# Machine-learning estimates for materials that may not exist (not first-principles results)

## GePd7 [P63/mmc]
ML-DFT-r2SCAN results
compression modulus: 179 GPa

## K3La2Hg4As3S4 [P-3m1]
ML-DFT-r2SCAN results
compression modulus: 38.1 GPa